compound & symmetry & case & method & result \\
\hline
monoclinic CsFr$_2$Ca$_2$F$_7$ & Cc, #9 & - & ML-r2SCAN+rVV10 & conduction-band density-of-states effective mass 0.48 m0 \\
Zn(BrO3)2 & P21 & at 300 K & ML-r2SCAN & κ$_{lat}$ 1.51 W/mK \\
monoclinic Ir$_{2}$K$_{3}$RbCl$_{6}$ & C2/m, no. 12 & - & ML-r2SCAN+rVV10 shifted to the HSE06 gap & zero-frequency electronic birefringence Δn(0) 0.130 \\
hexagonal KBiSe$_2$ & P$\bar{6}$m2, #187 & - & ML-r2SCAN+rVV10 and r2SCAN & effective mass of the electron polaron 0.268 m0 \\